Rough figures, taken from calculations and perturbed at random

Task: estimate the approximate HSE06 result for a P atom occupying a Ge site paired with a vacancy on the Si site in SiGe, ordered as zinc blende (the real alloy is random).
Answer: transition level above valence band (-1/-2) 0.89 eV

Q: What does approximate HSE06 give for the P_Si-C_i pair in Si-I?
A: The 0/-1 level, VBM-referenced is 1.12 eV.

Task: estimate the approximate HSE06 result for the Sr-on-Hf substitution immediately neighbouring Sr on the Hf sublattice in ferroelectric orthorhombic HfO2 (remark: the host may rearrange around Sr_Hf–Sr_Hf(+2)).
Answer: position of the +2/0 level above the VBM 0.36 eV

Task: estimate the approximate HSE06 result for Si vacancy in 3C-SiC (remark: v_Si(+1) can rearrange into a lower defect; v_Si can rearrange into a lower defect).
Answer: +1/0 charge-state transition energy above the VBM -0.26 eV

Q: What does approximate HSE06 give for F on the O sublattice and the N_O substitutional defect side by side in Si2N2O (space group Cmc21) (remark: F_O–N_O(-2) has rearranged away from the named sites)?
A: The transition level above valence band (0/-2) is 4.22 eV.

Task: estimate the approximate HSE06 result for substitutional Cl on the O sublattice next to a N atom occupying an O site in monoclinic ZrO2 (space group P21/c) (remark: the host may rearrange around Cl_O–N_O(+2)).
Answer: +2/0 charge-state transition energy above the VBM 1.88 eV

Q: What does approximate HSE06 give for Zn vacancy in zinc-blende ZnTe?
A: The ε(-1/-2) above the valence band maximum is 0.54 eV.

Q: What does approximate HSE06 give for substitutional gallium on the aluminum sublattice next to a V_N vacancy in wurtzite AlN (space group P63mc)?
A: The thermodynamic +1/0 level above the valence band is 3.58 eV.